Machine-learning estimates, not calculations

1. tetragonal Ta2Ni(110) on a trigonal Sc2C(0001) substrate: estimated r2SCAN+rVV10 work of separation 3.33 J/m²
2. cubic TiN(100) on a pyrite-type PdSb2(100) substrate: estimated r2SCAN+rVV10 work of separation 1.05 J/m²
3. Pm-3n Mo3Ga(110) on P-4m2 AlInAs2(112) [zincblende (110)]: estimated r2SCAN+rVV10 (remark: this method failed a lab check: work of separation) work of separation 2.99 J/m²
4. rhombohedral Ba3As2O8(0001) on a trigonal HfSe2(0001) substrate: estimated r2SCAN+rVV10 work of separation 0.27 J/m²
5. trigonal Sc2C(01-11) on a tetragonal ThOS(001) substrate: estimated r2SCAN+rVV10 (remark: this method failed a lab check: work of separation) work of separation 1.21 J/m²
6. P4/mmm FePt(101) on Pm-3m ZrIr3(100): estimated r2SCAN+rVV10 work of separation 4.37 J/m²
7. rhombohedral SrSn2As2(0001) on an orthorhombic CuSbS2(001) substrate: estimated r2SCAN+rVV10 (remark: this method failed a lab check: work of separation) work of separation 0.5 J/m²
8. Fm-3m NaF(100) on Fm-3m CaO(100): estimated r2SCAN+rVV10 work of separation 0.31 J/m²
9. hexagonal NiAs(10-10) on a tetragonal TiAl3(101) substrate: estimated r2SCAN+rVV10 work of separation 2.83 J/m²
10. M'-GdTaO4(001) on a tetragonal Cu2WS4(001) substrate: estimated r2SCAN+rVV10 work of separation 0.62 J/m²
11. δ-UO3(110) on a cubic BAs(110) substrate: estimated r2SCAN+rVV10 work of separation 1.41 J/m²
12. orthorhombic CaAg(111) on a hexagonal TaSi2(10-11) substrate: estimated r2SCAN+rVV10 work of separation 2.01 J/m²